## HfCu2Au8 (C2/m)
ML-r2SCAN results
volumetric mass density: 17 g/cm^3